# Properties predicted by machine learning for possibly hypothetical materials

Compound & Space group & Functional & Result \\
\hline
As7Ga6LaSn3Te7Zn3 & C2 & ML-r2SCAN & electronic part of the relative permittivity at the r²SCAN level 13.0 \\
AgIn5S8 & C2 & ML-r2SCAN & electronic part of the relative permittivity at the r²SCAN level 6.06 \\
BeGa2N4Si & P3m1 & ML-HSE06 & ion-clamped dielectric constant 4.72 \\
Cr3KO8 & C2/m & ML-HSE06 & ion-clamped dielectric constant 3.56 \\
B2F8Zn & C2/c & ML-r²SCAN and r²SCAN+rVV10 & ion-clamped dielectric constant 1.88 \\
Cs2Pb(AsO3)2Br2 & I41/amd & ML-r2SCAN & ion-clamped dielectric constant 3.23 \\
Mg3Cr3BiO14 & R-3 & ML-r²SCANh & ion-clamped dielectric constant 3.78 \\
CeN2O2Y2 & P-3m1 & ML-r2SCAN & electronic part of the relative permittivity at the r²SCAN level 6.74 \\